At the ML-DFT-r2SCAN level, the (101) surface of Y3InTe3S3 (P2/c) shows a specific surface energy of 0.36 J m-2.